# Surrogate-model predictions

With ML-DFT (r2SCAN), we obtain for cubic HfOS (hafnium oxysulfide) (No. 198) a largest effective transverse piezoelectric coefficient of a clamped film of 0.72 C/m2.